Neural-network predictions for possibly hypothetical materials:

- CrNb2O6(10-1) [No. 12]: ML-r²SCAN ionization potential 4.50 eV
- Al2O6U(0001) [No. 162]: ML-r²SCAN ionization potential 8.29 eV
- Gd8In7BiO24 [P-1], (010) surface: ML-r²SCAN ionization potential 5.28 eV
- KO6PdSrTa(110) [No. 216]: ML-r2SCAN+rVV10 ionization potential 6.35 eV
- CaH4Si(100) [No. 62]: ML-r²SCAN ionization potential 4.76 eV
- KFeO2 [Cc], (101) surface: ML-r²SCAN ionization potential 3.58 eV
- Al2Se2Te(010) [No. 9]: ML-r²SCAN ionization potential 5.73 eV
- LiAl8AsS11 [P63/mmc], (21-30) surface: ML-r2SCAN+rVV10 ionization potential 5.79 eV